Estimates, from a fitted model

For each compound: ML-estimated fundamental gap [electron volts]; ML-estimated Debye temperature θ_D [K]; ML-estimated heat of formation [eV/atom]
Cs<sub>3</sub>BiS<sub>3</sub> | 2.43 126 -1.12
Al<sub>0.73</sub>Mn<sub>0.27</sub>N | 3.13 753 -1.33
Cs<sub>3</sub>NiBiSe<sub>4</sub> | 1.02 127 -0.91
C<sub>0.85</sub>N<sub>0.15</sub> | 2.74 786 0.16
CsSrLa<sub>0.8</sub>Bi<sub>0.2</sub>S<sub>3</sub> | 2.85 217 -2.03
CaZrO0.16S2.84 | 2.20 354 -2.11
Ga2Ir3S2 | 1.20 280 -0.55
Ga15Se17P11Pd3 | 1.60 248 -0.59
Mn<sub>0.83</sub>Co<sub>0.17</sub>O | 3.31 476 -1.89
In<sub>5</sub>Se<sub>8</sub>Au | 1.10 180 -0.55
K<sub>2</sub>HfCl<sub>6</sub> | 5.06 179 -2.27
Ge<sub>0.12</sub>Pb<sub>0.9</sub>Se<sub>0.88</sub>S<sub>0.1</sub> | 0.32 169 -0.45
Cd<sub>3</sub>S<sub>2</sub>Br<sub>2</sub> (space group Imma, orthorhombic) | 2.68 176 -0.87
CaF<sub>1.96</sub>H<sub>0.04</sub> | 11.21 510 -4.19
Ag<sub>3</sub>Hg<sub>2</sub>Ga<sub>3</sub>Te<sub>8</sub> | 0.76 163 -0.26
K<sub>0.96</sub>Na<sub>0.04</sub>LiO | 4.10 407 -1.65
ZnS0.4Mo0.6O4 | 4.05 353 -1.84
TlScS<sub>3</sub> | 1.67 229 -1.21
Ag<sub>2</sub>MnO<sub>2</sub> | 1.36 244 -0.98
ScTaO<sub>4</sub> | 5.13 510 -3.52
LiP0.9Ge0.1Se2 | 1.61 227 -0.63
TmCuBi5O10 | 1.83 266 -1.62
AgFe(BiS<sub>3</sub>)<sub>2</sub> | 0.78 203 -0.34
BaCeAgS3 | 2.10 241 -1.91
BaNb<sub>2</sub>V<sub>2</sub>O<sub>11</sub> | 2.09 378 -2.80
CsLa<sub>2</sub>Cu<sub>5</sub>Se<sub>2</sub>O<sub>4</sub> | 2.19 261 -1.69
Cs<sub>0.75</sub>Rb<sub>0.25</sub>YZnTe<sub>3</sub> | 1.75 155 -1.26
Tl<sub>2</sub>SiPdS<sub>4</sub> | 1.68 169 -0.59
Cr<sub>4</sub>Cu<sub>3</sub>V<sub>6</sub>O<sub>24</sub> | 1.92 469 -2.13
LiLa5PbO9 | 3.83 335 -3.21
Ag<sub>6</sub>ZnSe<sub>4</sub> | 0.85 166 -0.24
Al<sub>0.94</sub>Mn<sub>0.06</sub>N | 5.04 873 -1.60